Formula	Symmetry	Case	Method	Result
Ge5O4S	Imm2	(100)-oriented surface, from the bulk band edges	ML-hybrid DFT (HSE06)	E_vac − E_VBM 5.3 eV
HfLa3MnTi2Y3	F-43m	-	ML-DFT (r2SCAN)	bulk elastic modulus 45 GPa